Estimated by a model fitted to DFT

monoclinic zirconia [P2_1/c, No. 14], interstitial F atom complexed with an interstitial Na atom (F_i–Na_i) / estimated HSE06 / binding energy E_b (F_i⁰ + Na_i⁺¹ -> (F_i–Na_i)⁺¹, energy released on pairing): 0.45 eV
Si (silicon), S substitutional complexed with an interstitial F atom (S_Si–F_i) / ML-estimated HSE06 / binding energy E_b (S_Si⁰ + F_i⁺¹ -> (S_Si–F_i)⁺¹, energy released on pairing): 1.86 eV